Machine-learning estimates, not calculations

Crystal & Case & Functional & Remark & (4+/3+) level's depth below the conduction band minimum [eV] \\
\hline
rutile (titanium dioxide) & nearest-neighbor K$_{i}$–Cu$_{i}$ pair & ML-HSE06 & shallow levels aren't counted & 3.13 \\